Values estimated by a neural network for real and hypothetical materials

ML-r2SCAN with hybrid band edges predicts that a-Ta₀.₇Ca₀.₃O₁.₂₅N₀.₅₃ in contact with 4H-SiC (remark: a learned potential made the glass; this method failed a lab check) has a conduction-edge offset (Ta₀.₇Ca₀.₃O₁.₂₅N₀.₅₃ relative to 4H-SiC) of -0.23 eV.

ML-r2SCAN with hybrid band edges gives a-BaMgO₂ in contact with GaSb (remark: a learned potential made the glass; this method failed a lab check) a conduction-edge offset (BaMgO₂ relative to GaSb) of 1.87 eV.

ML-r2SCAN with hybrid band edges predicts that a-Y₀.₆Ga₀.₄O₁.₅ in contact with GaN (remark: a learned potential made the glass; this method failed a lab check) has a conduction-edge offset (Y₀.₆Ga₀.₄O₁.₅ relative to GaN) of 1.08 eV.

ML-r2SCAN with hybrid band edges gives a-In₀.₇Be₀.₃O₁.₃₅ in contact with Ge (remark: a learned potential made the glass; this method failed a lab check) a conduction-edge offset (In₀.₇Be₀.₃O₁.₃₅ relative to Ge) of -0.22 eV.

ML-r2SCAN with hybrid band edges predicts that a-GaNbO₄ in contact with Si (remark: a learned potential made the glass; this method failed a lab check) has a conduction-edge offset (GaNbO₄ relative to Si) of 0.40 eV.

ML-r2SCAN with hybrid band edges predicts that amorphous Y0.7Hf0.3O1.65 on GaN (remark: a learned potential made the glass; this method failed a lab check) has a conduction-edge offset (Y₀.₇Hf₀.₃O₁.₆₅ relative to GaN) of 1.56 eV.

ML-r2SCAN with hybrid band edges gives a-LaTaO₄ in contact with SiGe (remark: a learned potential made the glass; this method failed a lab check) a conduction-edge offset (LaTaO₄ relative to SiGe) of 1.89 eV.

ML-r2SCAN with hybrid band edges predicts that a-Be₀.₇La₀.₃O₁.₁₅ in contact with monolayer WS₂ (remark: a learned potential made the glass; this method failed a lab check) has a conduction-edge offset (Be₀.₇La₀.₃O₁.₁₅ relative to WS₂) of 3.40 eV.

ML-r2SCAN with hybrid band edges predicts that a-Ga₀.₈La₀.₂O₁.₅ in contact with 4H-SiC (remark: a learned potential made the glass; this method failed a lab check) has a conduction-edge offset (Ga₀.₈La₀.₂O₁.₅ relative to 4H-SiC) of -0.52 eV.

ML-r2SCAN with hybrid band edges predicts that a-N₀.₆Si₀.₄O₂.₃ in contact with Ge (remark: a learned potential made the glass; this method failed a lab check) has a conduction-edge offset (N₀.₆Si₀.₄O₂.₃ relative to Ge) of 3.10 eV.

ML-r2SCAN with hybrid band edges predicts that a-Sn₀.₉Hf₀.₁O₁.₂₂N₀.₅₂ in contact with GaN (remark: a learned potential made the glass; this method failed a lab check) has a conduction-edge offset (Sn₀.₉Hf₀.₁O₁.₂₂N₀.₅₂ relative to GaN) of -0.66 eV.

ML-r2SCAN with hybrid band edges predicts that a-Ta₀.₉Ga₀.₁O₂.₄ in contact with GaN (remark: a learned potential made the glass; this method failed a lab check) has a conduction-edge offset (Ta₀.₉Ga₀.₁O₂.₄ relative to GaN) of 1.31 eV.

ML-r2SCAN with hybrid band edges gives a-AlN in contact with Si₃Ge (remark: a learned potential made the glass; this method failed a lab check) a conduction-edge offset (AlN relative to Si₃Ge) of 1.07 eV.

ML-r2SCAN with hybrid band edges gives a-Ca₀.₇Sc₀.₃O₁.₅₉N₀.₁₈ in contact with monolayer MoS₂ (remark: a learned potential made the glass; this method failed a lab check) a conduction-edge offset (Ca₀.₇Sc₀.₃O₁.₅₉N₀.₁₈ relative to MoS₂) of 3.15 eV.

ML-r2SCAN with hybrid band edges gives a-Sc₂Hf₂O₇ in contact with 4H-SiC (remark: a learned potential made the glass; this method failed a lab check) a conduction-edge offset (Sc₂Hf₂O₇ relative to 4H-SiC) of 0.73 eV.

ML-r2SCAN with hybrid band edges gives a-Sm₂O₃ in contact with InAs (remark: a learned potential made the glass; this method failed a lab check; 4f levels left out) a conduction-edge offset (Sm₂O₃ relative to InAs) of 2.89 eV.

ML-r2SCAN with hybrid band edges gives amorphous Ti0.7Ta0.3O1.56N0.39 on GaN (remark: a learned potential made the glass; this method failed a lab check) a conduction-edge offset (Ti₀.₇Ta₀.₃O₁.₅₆N₀.₃₉ relative to GaN) of 0.38 eV.

ML-r2SCAN with hybrid band edges predicts that a-Sc₀.₈Zr₀.₂O₁.₆ in contact with Si (remark: a learned potential made the glass; this method failed a lab check) has a conduction-edge offset (Sc₀.₈Zr₀.₂O₁.₆ relative to Si) of 1.47 eV.

ML-r2SCAN with hybrid band edges predicts that amorphous Ta0.9Sr0.1O1.5 on GaN (remark: a learned potential made the glass; this method failed a lab check) has a conduction-edge offset (Ta₀.₉Sr₀.₁O₁.₅ relative to GaN) of 1.26 eV.

ML-r2SCAN with hybrid band edges gives amorphous Y0.8Ti0.2O1.6 on InP (remark: a learned potential made the glass; this method failed a lab check) a conduction-edge offset (Y₀.₈Ti₀.₂O₁.₆ relative to InP) of 2.34 eV.

ML-r2SCAN with hybrid band edges predicts that amorphous Sm0.6Ta0.4O1.9 on Ga2AsP (remark: a learned potential made the glass; this method failed a lab check; 4f levels left out) has a conduction-edge offset (Sm₀.₆Ta₀.₄O₁.₉ relative to Ga₂AsP) of 1.39 eV.

ML-r2SCAN with hybrid band edges gives a-La₂Si₂O₇ in contact with monolayer MoSe₂ (remark: a learned potential made the glass; this method failed a lab check) a conduction-edge offset (La₂Si₂O₇ relative to MoSe₂) of 2.94 eV.

ML-r2SCAN with hybrid band edges gives a-Si₀.₈Er₀.₂O₁.₁₆N₀.₅ in contact with 4H-SiC (remark: a learned potential made the glass; this method failed a lab check; 4f levels left out) a conduction-edge offset (Si₀.₈Er₀.₂O₁.₁₆N₀.₅ relative to 4H-SiC) of 1.99 eV.

ML-r2SCAN with hybrid band edges gives a-Sc₀.₅Sm₀.₅O₁.₀₉N₀.₂₇ in contact with Si (remark: a learned potential made the glass; this method failed a lab check; 4f levels left out) a conduction-edge offset (Sc₀.₅Sm₀.₅O₁.₀₉N₀.₂₇ relative to Si) of 1.33 eV.